Values estimated by a neural network for known or invented materials (not calculations).

[ML-r2SCAN with HSE06 band edges] rhombohedral Sr7Zr(BO3)6 in R-3, substitutional beryllium impurity at the boron site (remark: further charges may be stable): trap depth E_c − E_t (-1/0) = 4.44 eV
[ML-r2SCAN+rVV10 with HSE06 band edges] monoclinic MgBeS2 in P2/c, magnesium on the sulfur site (remark: further charges may be stable): trap depth E_c − E_t (-1/0) = 0.59 eV
[ML-DFT-HSE06] hexagonal MgTe in P6_3/mmc, substitutional nickel impurity at the magnesium site (remark: further charges may be stable): trap depth E_c − E_t (-1/0) = 0.50 eV
[ML-r2SCAN with HSE06 band edges] orthorhombic HgBe2S3 in Fdd2, sulfur on the beryllium site (remark: further charges may be stable): trap depth E_c − E_t (-1/0) = 1.25 eV
[ML-DFT-HSE06] Cu2MgGeTe4 in I-42m, Li on Mg's site (remark: further charges may be stable): trap depth E_c − E_t (-1/0) = 0.89 eV
[ML-r2SCAN+rVV10 with HSE06 band edges] monoclinic SbAs3Se6 in P2_1/m, substitutional tin impurity at the antimony site (remark: further charges may be stable): trap depth E_c − E_t (-1/0) = 0.94 eV
[ML-r2SCAN+rVV10 with HSE06 band edges] monoclinic Cd2TeSe in Cm, substitutional gallium impurity at the cadmium site (remark: further charges may be stable): trap depth E_c − E_t (-1/0) = 0.01 eV
[ML-r2SCAN+rVV10 with HSE06 band edges] orthorhombic SiP in Cmc2_1, substitutional sulfur impurity at the phosphorus site (remark: further charges may be stable): trap depth E_c − E_t (-1/0) = 0.26 eV
[ML-DFT-HSE06] orthorhombic CdMg4Te4Se in Imm2, substitutional cobalt impurity at the cadmium site (remark: further charges may be stable): trap depth E_c − E_t (-1/0) = 0.57 eV
[ML-r2SCAN+rVV10 with HSE06 band edges] orthorhombic ScAsS3 in Pnma, substitutional oxygen impurity at the arsenic site (remark: further charges may be stable): trap depth E_c − E_t (-1/0) = 0.87 eV
[ML-r2SCAN+rVV10 with HSE06 band edges] cubic Fr2KInCl6 in Fm-3m, substitutional oxygen impurity at the chlorine site (remark: further charges may be stable): trap depth E_c − E_t (-1/0) = 2.73 eV
[ML-DFT-HSE06] monoclinic Sn5P12S5 in P2_1, tin-site vacancy (remark: further charges may be stable): trap depth E_c − E_t (-1/0) = 1.18 eV
[ML-DFT-HSE06] WOS in P-3m1, S vacancy (remark: further charges may be stable): trap depth E_c − E_t (-1/0) = 0.39 eV
[ML-r2SCAN with HSE06 band edges] rhombohedral CaSi(BO3)2 in R-3, substitutional yttrium impurity at the calcium site (remark: further charges may be stable): trap depth E_c − E_t (-1/0) = 1.17 eV
[ML-DFT-HSE06] monoclinic SiSeS in P2_1/c, substitutional aluminum impurity at the silicon site (remark: further charges may be stable): trap depth E_c − E_t (-1/0) = 2.84 eV
[ML-DFT-HSE06] monoclinic HgCd2Se3 in Cc, substitutional lithium impurity at the mercury site (remark: further charges may be stable): trap depth E_c − E_t (-1/0) = 0.93 eV
[ML-r2SCAN with HSE06 band edges] triclinic KCdP3O9 in P-1, cadmium on the potassium site (remark: further charges may be stable): trap depth E_c − E_t (-1/0) = 1.86 eV
[ML-DFT-HSE06] monoclinic Na3BiF6 in P2_1/c, native bismuth interstitial (remark: further charges may be stable): trap depth E_c − E_t (-1/0) = 1.71 eV
[ML-DFT-HSE06] Li2Rh2US6 in C2/m, Fe on Li's site (remark: further charges may be stable): trap depth E_c − E_t (-1/0) = 0.01 eV
[ML-DFT-HSE06] tetragonal MgF2 in P4_2/mnm, substitutional sulfur impurity at the fluorine site (remark: further charges may be stable): trap depth E_c − E_t (-1/0) = 3.84 eV
[ML-DFT-HSE06] InAlSb2 in P-4m2, Mg on In's site (remark: further charges may be stable): trap depth E_c − E_t (-1/0) = 1.21 eV
[ML-DFT-HSE06] hexagonal La3ZnAlS7 in P6_3, substitutional nitrogen impurity at the sulfur site (remark: further charges may be stable): trap depth E_c − E_t (-1/0) = 2.81 eV
[ML-DFT-HSE06] tetragonal BeF2 in P4_2/mnm, substitutional oxygen impurity at the fluorine site (remark: further charges may be stable): trap depth E_c − E_t (-1/0) = 5.13 eV
[ML-r2SCAN+rVV10 with HSE06 band edges] rhombohedral NaYS2 in R-3m, substitutional nitrogen impurity at the sulfur site (remark: further charges may be stable): trap depth E_c − E_t (-1/0) = 2.47 eV